A machine-learned model estimated all of the following values to approximate the stated functional; they are not calculations or measurements. Some random noise has been added.

According to ML-HSE06, the pair dissociation energy (energy needed to split the neutral pair into isolated neutral defects) for interstitial Ru and one Pt atom in place of a host Ge atom on neighbouring sites in SiGe equals 1.91 eV.
Evaluating the defect-pair binding energy (all species neutral, positive for attraction) for a defect pair in germanium with Zr on the Ge sublattice next to an extra Mo atom between lattice sites with ML-HSE06 gives about 2.01 eV.
Within ML-r2SCAN, the work of adhesion (energy per area to part the interface into relaxed surfaces, leaving the impurity where the energy is lower) for K(110) on TaN(110) (rock salt structure) with 4.1e14 F atoms per square centimetre between them (remark: not checked against measurements) comes to about 1.0 J/m2.
Next is the Te-on-Si substitution at the junction of Ti5Ge3 and SiGe(110) (remark: an idealized interface), where ML-r2SCAN puts the segregation energy (best interface site versus semiconductor bulk, negative values favour pile-up) at about -2.0 eV.
ML-HSE06 predicts the binding energy (neutral pair relative to its separate neutral parts, positive if bound) for a single Li adatom trapped at the V_S defect in monolayer WS2 to be 1.66 eV.
Turning to a substitutional Ba atom and a single Au interstitial side by side in germanium, the ML-HSE06 binding energy (cost of moving the two defects far apart, all species neutral) amounts to about 2.2 eV.
Method: ML-r2SCAN; property: interfacial segregation energy; structure: a single Na interstitial located at the Si(001)/amorphous TaYO4 boundary (remark: an idealized interface; a learned potential made the glass); value: -2.9 eV.
The ML-HSE06 prediction for the binding energy of a single Pd interstitial and Ba at a site normally held by Sr on neighbouring sites in SrTiO3 (I4/mcm) (remark: all defects neutral) is 0.56 eV.
